Estimates from a network trained on simulations for materials that may not exist (not first-principles results).

We ran ML-r2SCAN+rVV10 on amorphous Ge50Ca21Te29 (remark: a learned potential made the glass) and found that its Young's modulus is 43.2 GPa. We ran ML-r2SCAN+rVV10 on amorphous La63S24Bi13 oxide (remark: a learned potential made the glass) and found that its Young's modulus is 60 GPa. When amorphous silicon boron aluminum calcium oxide (B/(Si+B+Al+Ca) = 0.33, Al/(Si+B+Al+Ca) = 0.14, Ca/(Si+B+Al+Ca) = 0.07) is calculated with ML-r2SCAN+rVV10 (remark: a learned potential made the glass), the Young's modulus is 54 GPa. When amorphous La-Zr (26 at.% Zr, balance La) is calculated with ML-r2SCAN meta-GGA (remark: a learned potential made the glass; the modulus is about 15% above a fully relaxed glass's), the Young's modulus is 30.3 GPa. We ran ML-r2SCAN+rVV10 on amorphous BaZrScON (21.7 at.% Ba, 15.8 at.% Zr, 5.1 at.% Sc, 50.5 at.% O and 6.9 at.% N) (remark: a learned potential made the glass) and found that its Young's modulus is 64 GPa. When amorphous aluminum tantalum zirconium oxide (Al<sub>0.89</sub>Ta<sub>0.08</sub>Zr<sub>0.03</sub>O<sub>1.595</sub>) is calculated with ML-r2SCAN+rVV10 (remark: a learned potential made the glass), the Young's modulus is 158 GPa. We ran ML-r2SCAN+rVV10 on amorphous barium hafnium oxide (Hf/(Ba+Hf) = 0.32) (remark: a learned potential made the glass) and found that its Young's modulus is 51.5 GPa. When amorphous B-H-Ni (32 at.% H and 15 at.% Ni, balance B, ρ = 2.141 g/cm³) is calculated with ML-r2SCAN+rVV10 (remark: a learned potential made the glass), the Young's modulus is 193 GPa. When amorphous tin aluminum germanium oxide (Al/(Sn+Al+Ge) = 0.33, Ge/(Sn+Al+Ge) = 0.12) is calculated with ML-r2SCAN+rVV10 (remark: a learned potential made the glass), the Young's modulus is 136 GPa. We ran ML-r2SCAN+rVV10 on amorphous Se-Si-As-Te (15 at.% Si, 8 at.% As and 6 at.% Te, balance Se) (remark: a learned potential made the glass) and found that its Young's modulus is 12.5 GPa. When amorphous Te-Se-Sb (39 at.% Se and 3 at.% Sb, balance Te) is calculated with ML-r2SCAN+rVV10 (remark: a learned potential made the glass), the Young's modulus is 17.5 GPa. We ran ML-r2SCAN meta-GGA on amorphous Fe36Ti35Zr29 (remark: a learned potential made the glass; the modulus is about 15% above a fully relaxed glass's) and found that its Young's modulus is 84 GPa. When amorphous AlBSiON (26.6 at.% Al, 12.2 at.% B, 4.8 at.% Si, 33.2 at.% O and 23.1 at.% N) is calculated with ML-r2SCAN+rVV10 (remark: a learned potential made the glass), the Young's modulus is 159 GPa. We ran ML-r2SCAN+rVV10 on amorphous Ge17Ga83 (remark: a learned potential made the glass) and found that its Young's modulus is 69 GPa. We ran ML-r2SCAN+rVV10 on amorphous Sn-Ge-Se-Te (28 at.% Ge, 24 at.% Se and 19 at.% Te, balance Sn) (remark: a learned potential made the glass) and found that its Young's modulus is 32.0 GPa. We ran ML-r2SCAN+rVV10 on amorphous BMgAlON (26.6 at.% B, 10.2 at.% Mg, 7.5 at.% Al, 44.6 at.% O and 11.1 at.% N) (remark: a learned potential made the glass) and found that its Young's modulus is 83 GPa.